Predictions of a model fitted to DFT for real and hypothetical materials:

ML-r2SCAN predicts that the Ru_B + B_Ru antisite pair in tetragonal Co3RuB5 (I4_1/amd, no. 141) (charge: 0) has a close anti-site pair energy of 3.04 eV.
ML-r2SCAN gives Tm and B on each other's sites in TmTaB4 (P6/mmm) (charge: 0) a close anti-site pair energy of 10.05 eV.
ML-r2SCAN predicts that Rh and V on each other's sites in VRh3 (Pm-3m) (charge: 0) has a close anti-site pair energy of 1.66 eV.
ML-r2SCAN gives the Ga_Pd + Pd_Ga antisite pair in trigonal Pd2Ga3 (P-3m1, no. 164) (charge: 0) a close anti-site pair energy of 1.47 eV.
ML-r2SCAN gives the H_C + C_H antisite pair in monoclinic K4(CO3)2·3H2O (C2/c, no. 15) (charge: 0) a close anti-site pair energy of 1.93 eV.
ML-r2SCAN predicts that Sc and Y on each other's sites in Sc3YO6 (R-3) (charge: 0) has a close anti-site pair energy of -0.13 eV.
ML-r2SCAN predicts that the Ni_Y + Y_Ni antisite pair in monoclinic Y2Ni2Zn (C2/c, no. 15) (charge: 0) has a close anti-site pair energy of 3.06 eV.
ML-r2SCAN predicts that the Ba_Sr + Sr_Ba antisite pair in monoclinic Ba3SrTi2O9 (C2/c, no. 15) (charge: 0) has a close anti-site pair energy of 1.28 eV.
ML-r2SCAN gives the Sr_Pu + Pu_Sr antisite pair in orthorhombic Sr2PuO4 (Pbam, no. 55) (charge: 0) a close anti-site pair energy of 1.89 eV.
ML-r2SCAN+rVV10 gives the B_Se + Se_B antisite pair in monoclinic boron diselenide (BSe2) (C2, no. 5) (charge: 0) a close anti-site pair energy of 3.68 eV.
ML-r2SCAN+U gives the Ni_Rb + Rb_Ni antisite pair in triclinic Rb2NiPu3O12 (P-1, no. 2) (charge: 0) a close anti-site pair energy of 3.06 eV.
ML-r2SCAN gives the Co_Ga + Ga_Co antisite pair in tetragonal CoGa2 (P4/mmm, no. 123) (charge: 0) a close anti-site pair energy of 1.98 eV.